Estimates from a network trained on simulations (not simulated directly).

Calculations on Mo replacing Ni in orthorhombic NiCsAs3O9 (space group Pnma) with ML-r²SCAN with HSE06 band edges (remark: further charges may be stable) yield an acceptor level (0/-1) above E_v of 4.03 eV.

With ML-DFT-r2SCAN, we obtain for the orthorhombic NiCoTi(101) surface (space group Imma) a surface formation energy of 2.45 J m⁻².

Calculations on rhombohedral BiFeO3(11-20) covered by antifluorite Na2O(111) with ML-r²SCAN+rVV10 with HSE06 band edges yield a ΔE_v (Na2O relative to BiFeO3) of 0.49 eV.

Calculations on La6Ce4Sb3Se3 (space group C2/m) with ML-r²SCAN+rVV10 yield a compression modulus of 56 GPa.

With ML-DFT-r2SCAN, we obtain for tetragonal InBa2O3F (space group P4/nmm) a compression modulus of 88 GPa.

Calculations on hexagonal Ir2Co (space group P63/mmc) with ML-r²SCAN, quasi-harmonic to first order yield a r²SCAN orientation-averaged coefficient of linear thermal expansion at 300 K of 7.9 ppm/°C.

With ML-r²SCAN+rVV10, we obtain for HgZnTe2 (space group Pna21) (remark: without LO-TO splitting) a highest phonon wavenumber at q = 0 (without LO–TO splitting) of 180 cm⁻¹.

Calculations on a RhBi contact to Si(111) with ML-DFT-r2SCAN yield an interface energy of -0.81 J m⁻².

With ML-DFT-r2SCAN, we obtain for a-Te0.55Se0.45 (remark: a learned potential made the glass) a static k value of 26.4.

With ML-r²SCAN+rVV10, we obtain for tetragonal Nb3Si2(110) on a cubic YZn(111) substrate (remark: this method failed a lab check) a work of separation W_sep of 3.39 J m⁻².

Calculations on the orthorhombic AlInDy(100) surface (space group Pnma) with ML-DFT-r2SCAN yield a vacuum work function of 2.94 eV.

With ML-DFT-r2SCAN, we obtain for the (0001) facet of trigonal calcium metaniobate (CaNb2O6) (space group P-31m) a VBM depth below vacuum of 6.13 eV.

With ML-r²SCAN+rVV10, we obtain for Si2Ge4MoW2O21 (space group P21/c) a formation energy from the elements of -2.22 eV atom⁻¹.

With ML-DFT-r2SCAN, we obtain for a-Y0.51Si0.36Al0.13Ox (remark: a learned potential made the glass) an energy of formation of -3.41 eV atom⁻¹.

With ML-r²SCAN+rVV10 with HSE06 band edges, we obtain for Cmc21 Ag5SbS4(010) on P4/nmm Ba2OTe(001) a ΔE_v (Ag5SbS4 relative to Ba2OTe) of -0.52 eV.

Calculations on rhombohedral YIn3B4O12 (space group R32) with ML-DFT-HSE06 yield an electronic dielectric constant of 3.21.

Calculations on face-centered cubic Au(111)/rhombohedral Sr2NI(0001) with ML-r²SCAN+rVV10 with HSE06 band edges (remark: this method failed a lab check) yield a Schottky barrier height for electrons of 1.21 eV.

With ML-DFT-r2SCAN, we obtain for manganese dissolved at low concentration in bcc elemental tantalum an enthalpy of dissolution of the solute from its elemental form of 0.27 eV.

Calculations on the (10-11) facet of trigonal magnesium metaniobate (MgNb2O6) (space group P-31m) (from the bulk band edges) with ML-DFT-r2SCAN yield a VBM depth below vacuum of 8.02 eV.

With ML-DFT-r2SCAN, we obtain for Al3Cr on amorphous HfO2 (remark: a learned potential made the glass; this method failed a lab check) a gate electrode EWF of 3.45 eV.

With ML-DFT-r2SCAN, we obtain for monoclinic MgGe4O9 (space group C2) (remark: without LO-TO splitting) a highest phonon wavenumber at q = 0 (without LO–TO splitting) of 917 cm⁻¹.

With ML-r²SCAN+rVV10, we obtain for two-layer YHCl (remark: this method failed a lab check) an ideal work of separation of 0.227 J m⁻².

Calculations on tetragonal Au3SiTe4 (space group I-42m) with ML-DFT-PBEsol yield a shear modulus G of 15.4 GPa.

With ML-DFT-r2SCAN, we obtain for orthorhombic WY6O12 (space group Pmmn) (evaluated at temperature T = 300 K) an isotopically pure lattice thermal conductivity of 4.1 W m-1 K-1.